Compound; Space group; Case; Method; Result
orthorhombic Mg6Zn3Se4S2O3; Pbca; -; ML-evGW0; estimated energy gap 4.18 eV
Rb2PdPtS3; Fmmm; at 300 K; ML-r2SCAN+rVV10; phonon thermal conductivity of the isotopically pure crystal 1.97 W/m·K
hexagonal Al6ZnGa5Cu3Ni3; P6_3/mmc; (10-10) face; ML-RPBE; E_ads(C) from RPBE 3.16 eV
rhombohedral Zr20Cr3Sn12Mo; R-3m; single Cr ↔ Sn site swap, charge: 0; ML-r2SCAN meta-GGA; formation energy of a pair of neighbouring anti-site defects 1.20 eV